cubic ZnSe$_2$(100)/rhombohedral Al$_2$O$_3$(01$\bar{1}$2) interface
functional: ML-r2SCAN+rVV10
remark: this method failed a lab check
separation work: 0.60 J/m²

ε-GaSe(0001)/TiO$_2$(100) (P4$_2$/mnm) interface
functional: ML-r2SCAN+rVV10
remark: this method failed a lab check
separation work: 0.20 J/m²

Pm-3m RuAl(110) on F-43m NbFeSb(110)
functional: ML-r2SCAN+rVV10
remark: this method failed a lab check
separation work: 4.35 J/m²

R-3m Ti5Al2C3(0001) on Pm-3m Sc3InN(100)
functional: ML-r2SCAN+rVV10
remark: this method failed a lab check
separation work: 3.10 J/m²

orthorhombic GeS(001)/tetragonal Ca$_4$As$_2$O(001) interface
functional: ML-r2SCAN+rVV10
remark: this method failed a lab check
separation work: 0.69 J/m²

I41/amd Mo2N(001) on I4/mcm Mo2B(001)
functional: ML-r2SCAN+rVV10
remark: this method failed a lab check
separation work: 5.12 J/m²

P-3m1 HfS2(0001) on I4/mmm K2HgO2(001)
functional: ML-r2SCAN+rVV10
remark: this method failed a lab check
separation work: 0.29 J/m²

orthorhombic PtSi(100)/rhombohedral InF$_3$(10$\bar{1}$1) interface
functional: ML-r2SCAN+rVV10
remark: this method failed a lab check
separation work: 1.50 J/m²

bcc Na(110)/trigonal CaMg$_2$N$_2$(0001) interface
functional: ML-r2SCAN+rVV10
remark: this method failed a lab check
separation work: 0.38 J/m²

cubic HfC(100)/tetragonal Ba$_2$PbO$_4$(001) interface
functional: ML-r2SCAN+rVV10
remark: this method failed a lab check
separation work: 1.29 J/m²

tetragonal BaWO$_4$(001)/tetragonal W$_2$B(211) interface
functional: ML-r2SCAN+rVV10
remark: this method failed a lab check
separation work: 1.46 J/m²

SiO$_2$(001) (I$\bar{4}$2d)/anti-Ruddlesden-Popper Ca$_4$P$_2$O(001) interface
functional: ML-r2SCAN+rVV10
remark: this method failed a lab check
separation work: 1.95 J/m²

rhombohedral GeSb$_2$Te$_4$(0001)/TiO$_2$(100) (P4$_2$/mnm) interface
functional: ML-r2SCAN+rVV10
remark: this method failed a lab check
separation work: 0.25 J/m²

rhombohedral MoS$_2$(0001)/tetragonal Mo$_2$B(101) interface
functional: ML-r2SCAN+rVV10
remark: this method failed a lab check
separation work: 1.60 J/m²

bcc Li(100)/palmierite-type Ba$_3$V$_2$O$_8$(0001) interface
functional: ML-r2SCAN+rVV10
remark: this method failed a lab check
separation work: 0.65 J/m²

hexagonal C(0001)/CrB-type NiB(010) interface
functional: ML-r2SCAN+rVV10
remark: this method failed a lab check
separation work: 0.43 J/m²

β-BaO$_2$H$_2$(011)/tetragonal InGaP$_2$(100) [zincblende (110)] interface
functional: ML-r2SCAN+rVV10
remark: this method failed a lab check
separation work: 0.82 J/m²

orthorhombic RuAs$_2$(010)/hcp Os(0001) interface
functional: ML-r2SCAN+rVV10
remark: this method failed a lab check
separation work: 3.22 J/m²

Pm-3m SmRh(110) on Pnma Sb2Se3(100)
functional: ML-r2SCAN+rVV10
remark: this method failed a lab check
separation work: 1.92 J/m²

cubic CsAu(110)/cubic Si(100) interface
functional: ML-r2SCAN+rVV10
remark: this method failed a lab check
separation work: 1.19 J/m²

cubic NaCl(110)/triclinic In$_4$Sn$_3$O$_{12}$(100) interface
functional: ML-r2SCAN+rVV10
remark: this method failed a lab check
separation work: 0.85 J/m²

cubic CsBr(110)/monoclinic Ga$_2$O$_3$(100) interface
functional: ML-r2SCAN+rVV10
remark: this method failed a lab check
separation work: 0.34 J/m²

hexagonal MoS$_2$(0001)/triclinic HfZrO$_4$(101) [baddeleyite (-101)] interface
functional: ML-r2SCAN+rVV10
remark: this method failed a lab check
separation work: 0.47 J/m²

hcp Lu(10$\bar{1}$0)/monoclinic La$_2$Si$_2$O$_7$(011) interface
functional: ML-r2SCAN+rVV10
remark: this method failed a lab check
separation work: 1.43 J/m²

I4/mcm CuAl2(110) on P63mc InN(0001)A
functional: ML-r2SCAN+rVV10
remark: this method failed a lab check
separation work: 2.93 J/m²

I41/a CaWO4(001) on Cmcm Ca3VN3(001)
functional: ML-r2SCAN+rVV10
remark: this method failed a lab check
separation work: 1.28 J/m²

cubic NaCl(100)/tetragonal CoPt(001) interface
functional: ML-r2SCAN+rVV10
remark: this method failed a lab check
separation work: 0.61 J/m²

hexagonal Mg(10$\bar{1}$0)/half-Heusler HoNiSb(110) interface
functional: ML-r2SCAN+rVV10
remark: this method failed a lab check
separation work: 1.61 J/m²

cubic Ge(100)/tetragonal LaCuOSe(102) interface
functional: ML-r2SCAN+rVV10
remark: this method failed a lab check
separation work: 1.04 J/m²

tetragonal WSi$_2$(001)/tetragonal AgGaSe$_2$(101) interface
functional: ML-r2SCAN+rVV10
remark: this method failed a lab check
separation work: 1.35 J/m²

antiperovskite K$_3$OI(110)/cubic Cs$_2$TeCl$_6$(100) interface
functional: ML-r2SCAN+rVV10
remark: this method failed a lab check
separation work: 0.27 J/m²

orthorhombic MgB$_7$(011)/cubic CdF$_2$(111) interface
functional: ML-r2SCAN+rVV10
remark: this method failed a lab check
separation work: 1.39 J/m²